Surrogate-model predictions

[ML-predicted HSE06] wurtzite AlN (P63mc), As on N's site next to interstitial Cr: binding energy (EF at the VBM, positive if bound) = -1.42 eV
[estimated HSE06] monoclinic ZrO2 (P21/c), O_Zr-Zn_Zr associate: binding energy ((O_Zr-Zn_Zr)^{4-} formed from O_Zr^{2-} + Zn_Zr^{2-}, positive if bound) = -0.01 eV
[ML-predicted HSE06] ZnO, Au_i diffusion, charge state -1: migration barrier = 0.79 eV
[ML-predicted HSE06] zinc-blende GaAs (F-43m), O on As's site next to interstitial Be: binding energy ((O_As-Be_i)^{+} formed from O_As^{-} + Be_i^{2+}, positive if bound) = 1.91 eV
[surrogate HSE06] rhombohedral LaAlO3 (R-3c), Ca on Al's site next to Si on La's site (remark: shallow levels aren't counted): E_CBM - E(3+/2+) = 5.31 eV
[ML-estimated HSE06] C (Fd-3m), P_C-Cr_i associate (remark: shallow levels aren't counted): E_CBM - E(2+/+) = 3.07 eV
[ML-estimated HSE06] zinc-blende GaP (F-43m), Mn on Ga's site next to interstitial H (remark: shallow levels aren't counted): E(0/−) - E_VBM = 1.61 eV
[ML-r²SCAN] SnO (P4/nmm), Zr migration by the interstitial mechanism, tetragonal, charge +4: migration barrier = 1.26 eV
[ML-HSE06] o-HfO2 (Pca21), As_O-Va_Hf associate: binding energy (neutral pair from neutral constituents, positive if bound) = 6.91 eV
[estimated HSE06] HfZrO4 (Pc), Be on Hf's site next to F on O's site, an ordered alloy: binding energy (EF at midgap, positive if bound) = 1.02 eV
[ML-estimated HSE06] ZrSiO4 (I41/amd), C on O's site next to Ga on Zr's site: binding energy ((C_O-Ga_Zr)^{-} formed from C_O^{0} + Ga_Zr^{-}, positive if bound) = 0.88 eV
[ML-predicted HSE06] C-type Sc2O3, C_O-Li_Sc associate: binding energy ((C_O-Li_Sc)^{2-} formed from C_O^{0} + Li_Sc^{2-}, positive if bound) = 0.41 eV